Surrogate-model predictions

hexagonal GaN, single N vacancy and an interstitial Na atom on neighbouring sites by ML-predicted HSE06 (remark: shallow levels aren't counted) -> ε(+2/+1) − E_V 2.4 eV
beta-Ga2O3, Ba substituting for Ga as a nearest neighbour of O at a site normally held by Ga by ML-predicted HSE06 (remark: shallow levels aren't counted) -> +2/+1 thermodynamic level (from VBM) 0.7 eV
α-quartz SiO2 (P3221), Be on Si's site next to Zr on Si's site by surrogate HSE06 (remark: shallow levels aren't counted) -> transition level above valence band (+1/0) 0.07 eV
diamond-cubic Ge (Fd-3m), N on Ge's site next to vanadium (V, which isn't a vacancy) on Ge's site by ML-estimated HSE06 (remark: shallow levels aren't counted) -> acceptor level (0/-) above Ev 0.74 eV